Q: What does ML-HSE06 give for Cs5IBr4 (space group Immm)?
A: The predicted band gap is 5.1 eV.

Q: What does ML-r2SCAN give for InNa2BO4 (space group I-4) (T = 300 K)?
A: The κ_lat without phonon-isotope scattering is 4 W/m·K.

Q: What does ML-r2SCAN+rVV10 give for a Co2FeAl(111)/ZrW2(111) stack (remark: this method failed a lab check)?
A: The ideal work of separation is 5.8 J m-2.

Q: What does ML-r2SCAN with HSE06 band edges give for the La2Sn5/β-Ga2O3(100) contact (remark: this method failed a lab check)?
A: The Schottky barrier height for electrons is 0.3 eV.

Task: estimate the ML-r2SCAN result for UBi2Cs2S6 (space group C2/m).
Answer: predicted band gap 1.0 eV

Task: estimate the ML-DD-RSH-CAM result for an oxygen dopant on a phosphorus site in ordered AlAs0.5P0.5 (space group P-4m2) (remark: further charges may be stable).
Answer: (+/0) level relative to the valence band maximum 1.5 eV

Q: What does ML-r2SCAN+rVV10 give for 1L-TiS3/MoSi2(110)?
A: The unrelaxed W_sep is 1.7 J m-2.

Task: estimate the ML-r2SCAN result for Zr10Si6Se9 (space group Amm2).
Answer: bulk elastic modulus 85 GPa

Task: estimate the ML-r2SCAN result for amorphous magnesium tantalum silicon oxynitride (Ta/(Mg+Ta+Si) = 0.3, Si/(Mg+Ta+Si) = 0.3, N/(N+O) = 0.24) (remark: a learned potential made the glass).
Answer: energy of formation -2.4 eV per atom

Task: estimate the ML-HSE06 result for ZnCd2I6 (space group P2_1).
Answer: predicted band gap 3.5 eV

Q: What does an ML model of a dielectric-dependent hybrid with spin–orbit coupling give for β-Al0.25Ga1.75O3/β-Al0.25In0.5Ga1.25O3 on β-In0.25Ga1.75O3(−201) (remark: this method failed a lab check)?
A: The valence band offset (β-Al0.25Ga1.75O3 relative to β-Al0.25In0.5Ga1.25O3) is -0.3 eV.

Task: estimate the ML-HSE06 result for RbOH·H2O (space group Cmc2_1).
Answer: predicted band gap 6.2 eV

Q: What does ML-DD-RSH-CAM with spin-orbit coupling give for RhGa2VO7 (space group R-3)?
A: The predicted band gap is 3.1 eV.

Task: estimate the ML-r2SCAN result for crystalline Ti3ReC4 on amorphous Al2O3 (remark: a learned potential made the glass).
Answer: rigid work of separation 1.0 J m-2

Task: estimate the ML-r2SCAN+rVV10 result for ordered Cs2Te0.25S0.75 (space group Imm2).
Answer: bulk elastic modulus 14 GPa

Q: What does ML-r2SCAN give for Sn3SrF12 (space group C2)?
A: The modulus of rigidity (G) is 11 GPa.

Task: estimate the ML-HSE06 with spin–orbit coupling result for Si0.875Sn0.125/Si0.34375Ge0.65625, strained to Ge (001) (remark: this method failed a lab check).
Answer: conduction band offset (Si0.34375Ge0.65625 relative to Si0.875Sn0.125) 0.3 eV

Task: estimate the ML-r2SCAN result for ZnCu4Dy (space group Fmmm).
Answer: enthalpy of formation -0.2 eV per atom

Task: estimate the ML-r2SCAN with HSE06 band edges result for the NiSb2/GaP(100) contact (remark: this method failed a lab check).
Answer: Schottky barrier height for electrons 1.3 eV

Task: estimate the ML-r2SCAN+rVV10 result for amorphous Zr0.56Si0.44O2 (remark: a learned potential made the glass).
Answer: elastic modulus (E) 97 GPa

Task: estimate the ML-r2SCAN with HSE06 band edges result for the CuS/diamond(111) contact (remark: this method failed a lab check).
Answer: Schottky barrier height for electrons 4.0 eV

Q: What does ML-r2SCAN give for amorphous Cu67Co21Zr12 (remark: a learned potential made the glass)?
A: The formation energy E_f is 0.0 eV per atom.

Task: estimate the ML-r2SCAN+rVV10 result for V4Ga2S7 (space group P6_3/m).
Answer: bulk elastic modulus 44 GPa

Q: What does ML-r2SCAN+rVV10 with HSE06 band edges give for the PtCoO2(0001)/Rb2ZnCl4(010) interface (remark: this method failed a lab check)?
A: The Schottky barrier height for electrons is 2.0 eV.